Rough figures, taken from calculations and perturbed at random.

For the segregation energy per point defect for the Cl-doped Ir Σ11(332) grain boundary (loose and tight sites both substituted), the approximate r2SCAN (Ansatz, on a learned potential's structure, grain ang: 15, mesh ang: 24, relaxed ang: 11) value is about -2.79 eV.
Here the segregation energy per point defect for a Σ5(210) grain boundary in rhodium with boron occupying interstice 1 and phosphorus replacing the host atom at the spacious site is given by approximate r2SCAN (VASP, on a learned potential's structure, cutoff ev: 450, mesh ang: 32, semicore: True) as -1.5 eV.
[approximate DFT-r2SCAN] The segregation energy per point defect for the P-decorated Σ9(221) GB of Ir (interstitial position 1) is -2.1 eV.
The approximate r2SCAN (VASP, on a learned potential's structure, mesh ang: 32) data give the segregation energy per point defect for the Cl-doped Ir Σ9(221) grain boundary (Cl replacing Ir at the open site and at the tight site) as -3.2 eV.
Density functional theory with approximate DFT-r2SCAN puts the segregation energy per point defect for the Cu Σ27(115) GB containing a monovacancy at the expanded site at about 0.10 eV.
Within the approximate DFT-r2SCAN approximation, the segregation energy per point defect for a Σ3(112) grain boundary in Mo with a vacancy at the compressed site (4-fold supercell) takes the value -0.48 eV.
The entry for a Σ11(113) boundary in Co with one N interstitial (site 1) per 2-fold supercell records the approximate r2SCAN (Ansatz, grain ang: 14, mesh ang: 48, relaxed ang: 10) segregation energy per point defect as 0.1 eV.
In approximate DFT-r2SCAN, the segregation energy per point defect associated with a (10-12) grain boundary in Ru with interstitial O at site 1 and substitutional O at the loose site is -2.23 eV.
This section concerns a Σ5(210) GB in Cu with interstitial S at site 1 and substitutional S at the expanded site, whose segregation energy per point defect in approximate HSE06 (Ansatz, on a learned potential's structure, coarse mesh) is -1.1 eV.
With exchange and correlation described by approximate LDA (VASP, on a learned potential's structure, mesh ang: 32), the segregation energy per point defect for a Σ3(111) Mo bicrystal with C inserted at grain-boundary interstitial site 1 (2× supercell) is about -2.5 eV.
If approximate DFT-r2SCAN is used for a (10-11) grain boundary in ruthenium where C occupies void 3 and S replaces the host atom at the compressed site, the resulting segregation energy per point defect is about -0.7 eV.
Next is a Σ = 19 (116) rhodium grain boundary decorated with H in both interstitial void 1 and the spacious substitutional site, S in interstitial void 3 and P in the compressed substitutional site, where approximate r2SCAN (Ansatz, on a learned potential's structure, mesh ang: 32) puts the segregation energy per point defect at about -0.8 eV.
Approximate r2SCAN (VASP, on a learned potential's structure, cutoff ev: 450, mesh ang: 32, semicore: True) predicts the segregation energy per point defect for a Σ9(114) grain boundary in W with Si in hole 1 and C in hole 3 to be about -1.46 eV.
For the segregation energy per point defect of a Σ19(331) grain boundary in rhodium with interstitial hydrogen at site 2 and silicon replacing the host atom at the compressed site, approximate r2SCAN (Ansatz, on a learned potential's structure, coarse mesh) yields about -0.32 eV.
Turning to a Σ13(134) grain boundary in tungsten with sulfur replacing the host atom at the expanded site and phosphorus replacing that at the compressed site, the approximate DFT-r2SCAN segregation energy per point defect amounts to about -1.8 eV.
